# Values estimated by a neural network for possibly hypothetical materials

[ML-DFT-r2SCAN] tetragonal intermetallic Ba2YMg12Tl6 (P4/mbm): width of hyperbolic range = 0.000 eV
[ML-DFT-r2SCAN] monoclinic intermetallic Ag4Au2In (C2/m): width of hyperbolic range = 0.000 eV
[ML-DFT-r2SCAN] tetragonal intermetallic Ba2MgIn3Al4 (P-4m2): width of hyperbolic range = 0.001 eV
[ML-DFT-r2SCAN] Zn8GaAg4Ge3 (P3): width of hyperbolic range = 0.000 eV
[ML-DFT-r2SCAN] rhombohedral ruthenium palladium arsenide Ru4Pd3As (R-3m): width of hyperbolic range = 0.000 eV
[ML-DFT-r2SCAN] rhombohedral LaCu5PPd6Rh6 (R-3m): width of hyperbolic range = 0.000 eV
[ML-DFT-r2SCAN] orthorhombic intermetallic Zr12Cu10NiIr (Cmmm): width of hyperbolic range = 0.000 eV
[ML-DFT-r2SCAN] monoclinic intermetallic Hf3Au7 (C2/m): width of hyperbolic range = 0.000 eV
[ML-DFT-r2SCAN] tetragonal sodium zirconium rhodium oxide Na2ZrRhO4 (P4mm): width of hyperbolic range = 0.926 eV
[ML-DFT-r2SCAN] Mg4ZnIn7 (P1): width of hyperbolic range = 0.000 eV
[ML-DFT-r2SCAN] tetragonal intermetallic Ca3TiPd4 (P4/mmm): width of hyperbolic range = 0.000 eV
[ML-DFT-r2SCAN] tetragonal intermetallic CaCu4Ga2 (P42/mnm): width of hyperbolic range = 0.000 eV